La3Hf8P2C5S4 (Pm), neutral S vacancy, S-rich
functional: ML-r2SCAN meta-GGA
ΔEf: 4.56 eV

AgPdSbS2 (Cmc21), neutral S vacancy, S-rich
functional: ML-r2SCAN meta-GGA
ΔEf: 1.31 eV

Ag2MgGeTe4 (I-4, tetragonal), neutral Ag vacancy defect (Vac_Ag), under silver-rich conditions
functional: ML-r2SCAN meta-GGA
ΔEf: 0.49 eV

potassium lutetium copper telluride KLu2CuTe4 (Cmcm, orthorhombic), neutral Te vacancy defect (Vac_Te), under tellurium-rich conditions
functional: ML-r2SCAN meta-GGA
ΔEf: 3.17 eV